Predictions of a model fitted to DFT for possibly hypothetical materials.

compound, space group, case, method, remark, result
rhombohedral Ba7Zr(BO3)6, R-3, "Si dopant on a B site, Δμ at the growth limit of lowest defect ΔHf", ML-r2SCAN with HSE06 band edges, further charges may be stable, ΔEf(q = +1) with the Fermi energy at the VBM -2.4 eV
tetragonal ScNbPt6, P4/mmm, -, ML-DFT (r2SCAN), -, C44 134 GPa